According to an ML model of the study of adsorption in HSE06+D4 (starting from r2SCAN's structures), the Ta2AlGaAs2Ru2 (10-16) surface [P3m1, no. 156] has a HSE06-D4 E_ad of H of -0.84 eV.
At the ML-r2SCAN+rVV10 level, P-4m2 InGaSb2(112) [zincblende (110)] on F-43m InP(110) (remark: this method failed a lab check) shows a work of separation of 1.15 J m⁻².
According to ML-r2SCAN+rVV10, magnesium antimonate (101) with a cobalt distannide (101) overlayer (remark: this method failed a lab check) has a work of separation of 1.20 J m⁻².
According to ML-r2SCAN meta-GGA, β-Ga2O3 (001) contacted by HfMo2 has an interfacial energy σ of -1.96 J m⁻².